ML estimates:

ML-HSE06+D3 run on AgIn3As2Se2 in C2, no. 5 finished: predicted band gap = 0.56 eV
ML-HSE06 hybrid DFT run on Sr6Li2Mg3Nb4O21 in Fm-3m finished: predicted band gap = 0.00 eV
ML-DD-r2SCANH with spin-orbit coupling run on LaZn3P3S8 in P212121, no. 19 finished: predicted band gap = 3.25 eV
ML-HSE06 hybrid DFT run on rubidium zinc fluoride in R-3m, no. 166 finished: predicted band gap = 6.88 eV
ML-HSE06 hybrid DFT run on Sc4Ti16SiSbC16 in P1, no. 1 finished: predicted band gap = 0.00 eV
ML-HSE06 hybrid DFT run on Rb2U2SnTe6 in C2/m, no. 12 finished: predicted band gap = 1.08 eV
ML-HSE06 hybrid DFT run on LiZnInF6 in P321, no. 150 finished: predicted band gap = 6.50 eV
ML-HSE06 hybrid DFT run on CuMn(PO4)2 in C2/m finished: predicted band gap = 1.72 eV
ML-HSE06 hybrid DFT run on Na2PbRh2O6 in C2/m, no. 12 finished: predicted band gap = 2.56 eV
ML-HSE06 hybrid DFT run on CaNiOS in P63mc finished: predicted band gap = 3.04 eV
ML-HSE06 hybrid DFT run on LaScO3 in R-3 finished: predicted band gap = 5.74 eV
ML-HSE06 hybrid DFT run on Cs2TlPb6Br15 in P3m1, no. 156 finished: predicted band gap = 3.26 eV
ML-HSE06 hybrid DFT run on Cs3Ga2As3 in Cmce finished: predicted band gap = 1.51 eV
ML-HSE06 hybrid DFT run on Sr2InO3Cl in P4/nmm, no. 129 finished: predicted band gap = 3.65 eV
ML-HSE06 hybrid DFT run on Al24SnGe4OsO48 in C2/m, no. 12 finished: predicted band gap = 2.36 eV
ML-HSE06 hybrid DFT run on CaY2Hf4BeN8 in R-3m, no. 166 finished: predicted band gap = 0.00 eV